Machine-learning estimates, not calculations

| Compound | System | Method | Remark | Result |
|---|---|---|---|---|
| α-Al2O3 | interstitial O adjacent to the Li-on-Al substitution | ML-predicted HSE06 | shallow levels aren't counted | -1/-2 charge-state transition energy above the VBM 2.45 eV |
| ceria (CeO2) | one Na atom in an interstitial position as a nearest neighbour of Cd at a site normally held by Ce | surrogate HSE06 | shallow levels aren't counted | energy of the +2/+1 transition above the valence band top 0.39 eV |